Neither calculated nor measured, every value below is a machine-learned model's estimate of what the named method would find. Some random noise has been added.

Here the pairing energy (positive means attraction) for neutral pair from neutral constituents for a nearest-neighbor W_Ge–Cᵢ pair in zincblende Si₀.₅Ge₀.₅ (F4̄3m, ordered alloy) is given by surrogate HSE06 as 2.5 eV.
With exchange and correlation described by surrogate HSE06, the binding energy (positive if they attract) (between neutral defects) for the N–Ru complex (N_Si–Ruᵢ) in zinc-blende Si₀.₅Ge₀.₅ (an ordered alloy) is about 1.1 eV.
Question: For the (Ga_Ge + Ru_Si) complex in zincblende Si0.5Ge0.5 (ordered alloy phase), what is the pair binding energy for neutral defects (isolated defects minus complex) in surrogate HSE06? Answer: 0.1 eV.
Estimated binding energy (neutral pair from neutral constituents, positive means attraction) for a Zn_i-Au_Si pair in zinc-blende SiGe (ordered mixed crystal) (surrogate HSE06): 2.0 eV.
